The numbers that follow are not calculations or measurements: all are machine-learned estimates of what the specified method would give. Some random noise has been added.

Going by ML-predicted r2SCAN, the relaxed interfacial work of separation for a film of Ru(0001) on B-ended aluminium diboride-type HfB2(0001) with 6.7 B atoms per square nanometre at the interface (remark: not checked against measurements) should be 3.07 J/m².
In this work, the pairing energy (isolated neutral defects minus neutral pair, positive if bound) for AlAs with a single Hf atom replacing Al sitting right next to H on the As sublattice at the ML-predicted HSE06 level is 1.6 eV.
The dopant segregation energy (positive if the dopant prefers the semiconductor interior to every interface site) for As at a site normally held by Si sitting between the BaGe film and the Si(111) surface (remark: an idealized interface), according to ML-predicted r2SCAN, is -1.4 eV.
Entry for an overlayer of Ag(111) on TiSi2(111) (C49 structure) with N at 1/4 monolayer coverage at the buried interface (remark: this method has passed no lab check, and failed one on pairs that react): ML-predicted r2SCAN+rVV10 separation energy per unit area (after relaxation, impurity kept on the side that minimizes the energy) = 1.7 J/m2.
